Estimates from a network trained on simulations for known or invented materials (not simulated directly):

According to ML-r²SCAN on a learned potential's paths, Sr vacancy hopping in triclinic SrCaAs2O7 in P-1, #2 (ion charge: 2, path: the easiest) has a migration barrier of 1.76 eV. At the ML model of a dielectric-dependent hybrid+SOC level, the β-Al0.25In0.25Ga1.5O3–β-(AlxGa1−x)2O3 (x = 0.625) heterointerface grown on β-Ga2O3(−201) (remark: this method failed a lab check) shows an electron barrier from the first layer into the second of 0.90 eV. At the ML-DFT-r2SCAN level, cubic YBiAl2O6 in I23, #197 shows an electronic permittivity by r2SCAN of 4.46. According to ML-DFT-r2SCAN, a neutral Cr-site vacancy in monoclinic Ca2CrIrO6 in P21/c, #14 (Cr-rich conditions) has a formation energy of 6.46 eV. At the ML-r²SCAN, quasi-harmonic to first order level, orthorhombic BaMg2Sn2O7 in Cmcm, #63 shows a mean linear thermal expansion at 300 K by r2SCAN of 8.9 10⁻⁶/K. According to ML-DFT-r2SCAN, the rhombohedral Ti2GeTe (01-15) surface in R3m, #160 has an adsorption energy of H by r2SCAN of -0.71 eV. According to ML-DFT-r2SCAN, hexagonal BaGa2O4 in P63, #173 has a shear modulus of 34.3 GPa. At the ML-DFT-r2SCAN level, a TiAl2/Si(111) Schottky junction shows an interface energy of 0.94 J/m².